Estimates from a network trained on simulations for real and hypothetical materials (not simulated directly)

Crystal & Space group & System & Functional & Remark & Transition level ε(0/-1) measured down from the CBM [eV] \\
\hline
SrCu$_2$GeS$_4$ & P3$_2$21, #154 & point defect N$_\text{S}$ & ML-r2SCAN with HSE06 band edges & further charges may be stable & 1.8 \\
SrB2C2 & I4/mcm & B on C's site & ML-DFT-HSE06 & further charges may be stable & 0.3 \\
La5O2AsS4 & C2/m & C on O's site & ML-DFT-HSE06 & further charges may be stable & 0.7 \\
HgBeS$_2$ & Pna2$_1$, #33 & point defect Li$_\text{Hg}$ & ML-DFT-HSE06 & further charges may be stable & 2.4 \\
Ba$_2$GeO$_4$ & P2$_1$/c, #14 & point defect Fe$_\text{Ge}$ & ML-DFT-HSE06 & further charges may be stable & 3.4 \\
Se & P3$_1$21, #152 & point defect N$_\text{Se}$ & ML-r2SCAN+rVV10 with HSE06 band edges & further charges may be stable & 0.9 \\
Zr$_3$N$_4$ & P1, #1 & point defect N$_\text{i}$ & ML-r2SCAN with HSE06 band edges & further charges may be stable & 0.9 \\
Mg$_3$ZrSi$_2$O$_9$ & P2$_1$/c, #14 & vanadium dopant on a zirconium site & ML-r2SCAN with HSE06 band edges & further charges may be stable & 3.2 \\
HgGa$_4$As$_4$Se & R3m, #160 & point defect Li$_\text{Hg}$ & ML-DD-RSH-CAM & further charges may be stable & 1.0 \\
SrAs$_2$ & I4/mcm, #140 & point defect N$_\text{As}$ & ML-r2SCAN+rVV10 with HSE06 band edges & further charges may be stable & 0.0 \\
ordered Ga$_{0.5}$Al$_{0.5}$F$_3$ & R-3, #148 & point defect Ti$_\text{Al}$ & ML-DFT-HSE06 & further charges may be stable & 1.0 \\
Ti2Pd2FeTe & I-42d & N on Te's site & ML-DFT-HSE06 & further charges may be stable & 0.8 \\
WSeS & R3m, #160 & point defect Va$_\text{Se}$ & ML-DFT-HSE06 & further charges may be stable & 0.4 \\
Cu$_2$ZrTe$_3$ & C2/m, #12 & point defect Br$_\text{Te}$ & ML-DFT-HSE06 & further charges may be stable & 0.0 \\
AgInO$_2$ & R-3m, #166 & point defect Ni$_\text{In}$ & ML-r2SCAN with HSE06 band edges & further charges may be stable & 0.7 \\
LaVSe4 & P21/c & interstitial H & ML-r2SCAN with HSE06 band edges & further charges may be stable & 0.4 \\
NdNbO$_4$ & C2/c, #15 & point defect Va$_\text{Nb}$ & ML-r2SCAN with HSE06 band edges & further charges may be stable; 4f levels left out & 3.2 \\
C$_{20}$H$_{14}$BN & P2$_1$, #4 & point defect Va$_\text{N}$ & ML-DFT-HSE06 & further charges may be stable & 0.5 \\
ScSiTe$_3$ & P-31m, #162 & point defect N$_\text{Te}$ & ML-r2SCAN+rVV10 with HSE06 band edges & further charges may be stable & 1.1 \\
RbCdCl$_3$ & Pnma, #62 & point defect Pd$_\text{Cd}$ & ML-r2SCAN+rVV10 with HSE06 band edges & further charges may be stable & 1.5 \\
Y$_2$Se$_2$O$_5$ & P4$_2$/m, #84 & point defect H$_\text{i}$ & ML-DFT-HSE06 & further charges may be stable & 1.3 \\
HfSO & P-1, #2 & point defect Va$_\text{Hf}$ & ML-r2SCAN with HSE06 band edges & further charges may be stable & 2.1 \\
ordered AgCd$_{0.5}$Zn$_{1.5}$GaS$_4$ & P1, #1 & point defect Li$_\text{Zn}$ & ML-r2SCAN with HSE06 band edges & further charges may be stable & 2.4 \\
GaAl2S4 & P4/nnc & N on S's site & ML-r2SCAN with HSE06 band edges & further charges may be stable & 2.4 \\
monoclinic ZnAs$_2$ & - & point defect Si$_\text{As}$ & ML-DFT-HSE06 & further charges may be stable & 0.8 \\
LiCN$_5$H$_2$ & P2$_1$/c, #14 & point defect N$_\text{Li}$ & ML-DD-RSH-CAM & further charges may be stable & 2.4 \\
SiS$_2$ & P2$_1$/c, #14 & point defect P$_\text{S}$ & ML-DFT-HSE06 & further charges may be stable & 1.8 \\
HgGa4P4Te & R3m & Ga vacancy & ML-DFT-HSE06 & further charges may be stable & 1.1 \\
Sr2Ti4O9F2 & C2/m & Mn on Ti's site & ML-DD-RSH-CAM & further charges may be stable & 2.0 \\
BaAl(BO$_3$)F$_2$ & P6$_3$/m, #176 & point defect O$_\text{F}$ & ML-DFT-HSE06 & further charges may be stable & 5.4 \\
La2ZnPtO6 & P21/c & Al on Zn's site & ML-DFT-HSE06 & further charges may be stable & 0.8 \\
YMg$_3$N$_3$ & P6$_3$/mmc, #194 & point defect Mg$_\text{N}$ & ML-DD-RSH-CAM & further charges may be stable & 0.5 \\